Estimates for ideal, clean interfaces

When TaO2(100) [P4_2/mnm] on C(0001) [P6_3/mmc] is calculated with ML-estimated r²SCAN+rVV10, the work of separation is 0.4 J/m². We ran ML-estimated r²SCAN+rVV10 on the Ca(111)/Ta-terminated tungsten carbide-type TaN(10−11) interface (remark: this method has passed no lab check, and failed one on pairs that react) and found that its work of separation is 2.3 J/m². When P4/mcc NbTe4(111) on I4/mcm TiSb2(112) is calculated with ML-estimated r²SCAN+rVV10, the work of separation is 1.1 J/m². We ran ML-estimated r²SCAN+rVV10 on CuAl(10-1) [C2/m] on SrCaGe(001) [Pnma] (remark: this method failed a lab check: work of separation) and found that its work of separation is 1.7 J/m². When TaSb2(10-1) [C2/m] on ZnV2O6(001) [C2/m] is calculated with ML-estimated r²SCAN+rVV10 (remark: this method failed a lab check: work of separation), the work of separation is 0.6 J/m². We ran ML-estimated r²SCAN+rVV10 on I41/amd NbBO4(110) on P4/nmm AcOBr(001) and found that its work of separation is 0.6 J/m². We ran ML-estimated r²SCAN+rVV10 on MoP(10-11) [P-6m2] on RbCl(100) [Fm-3m] (remark: this method failed a lab check: work of separation) and found that its work of separation is 0.5 J/m². When YbHg(100) [Pm-3m] on ZnAl2Se4(001) [I-4] is calculated with ML-estimated r²SCAN+rVV10 (remark: this method failed a lab check: work of separation), the work of separation is 2 J/m². When Cr3C2(100) [Pnma] on Pd(110) [Fm-3m] is calculated with ML-estimated r²SCAN+rVV10, the work of separation is 4.7 J/m². When TaB2(0001) [P6/mmm] on K3Bi(10-10) [P6_3/mmc] is calculated with ML-estimated r²SCAN+rVV10 (remark: this method failed a lab check: work of separation), the work of separation is 0.9 J/m². We ran ML-estimated r²SCAN+rVV10 on Ru(10-11) [P6_3/mmc] on Ga2O3(01-12) [R-3c] (remark: this method failed a lab check: work of separation) and found that its work of separation is 2.2 J/m². We ran ML-estimated r²SCAN+rVV10 on Pm-3n W(100) on Fm-3m YN(100) (remark: this method failed a lab check: work of separation) and found that its work of separation is 3.5 J/m².